Learned estimates of DFT results for possibly hypothetical materials (not first-principles results).

compound & space group & functional & result \\
\hline
Ba2Sr5Mg14Ir & Immm & ML-r2SCAN+rVV10 & ε2 at 0.75 eV excluding the intraband (Drude) term 55 \\
La2PtAgZn6 & C2/m & ML-r2SCAN & ε2 at 5 eV excluding the intraband (Drude) term 6.7 \\
Li2VO(AsO4)2 & I4cm & ML-r2SCAN+U shifted to the HSE06 gap & Abbe no. 38 \\
Cs2Pb(TeO3)2 & R-3m & ML-r2SCAN shifted to the HSE06 gap & Abbe no. 24 \\